A fitted model's guesses for materials that may not exist (not calculations).

Zn in the Rh matrix (T = 500 K)
functional: ML-r2SCAN
free energy of segregation to grain boundaries: -0.24 eV

Y in the Co matrix (T = 600 K)
functional: ML-r2SCAN
free energy of segregation to grain boundaries: -1.51 eV

In in the Ru matrix (T = 500 K)
functional: ML-r2SCAN
free energy of segregation to grain boundaries: -0.75 eV

Ti in the Ni matrix (T = 850 K)
functional: ML-r2SCAN
free energy of segregation to grain boundaries: -0.38 eV

Tc in the Ta matrix (T = 650 K)
functional: ML-r2SCAN
free energy of segregation to grain boundaries: -0.18 eV

N in W at 900 K
functional: ML-r2SCAN
free energy of segregation to grain boundaries: -2.75 eV

Sr in the Cu matrix (T = 750 K)
functional: ML-r2SCAN
free energy of segregation to grain boundaries: -1.94 eV

Ir in the Ru matrix (T = 550 K)
functional: ML-r2SCAN
free energy of segregation to grain boundaries: -0.16 eV

In in Pt at 650 K
functional: ML-r2SCAN
free energy of segregation to grain boundaries: -0.17 eV

P in the Ni matrix (T = 800 K)
functional: ML-r2SCAN
free energy of segregation to grain boundaries: -1.01 eV

Sb in Cu at 750 K
functional: ML-r2SCAN
free energy of segregation to grain boundaries: -0.71 eV

In in the Ni matrix (T = 600 K)
functional: ML-r2SCAN
free energy of segregation to grain boundaries: -0.74 eV

N in the Ti matrix (T = 550 K)
functional: ML-r2SCAN
free energy of segregation to grain boundaries: -0.07 eV

Tl in hcp Co at 550 K
functional: ML-r2SCAN
free energy of segregation to grain boundaries: -0.83 eV

Mg in the Ti matrix (T = 800 K)
functional: ML-r2SCAN
free energy of segregation to grain boundaries: -0.17 eV

Mn in the Cu matrix (T = 900 K)
functional: ML-r2SCAN
free energy of segregation to grain boundaries: -0.23 eV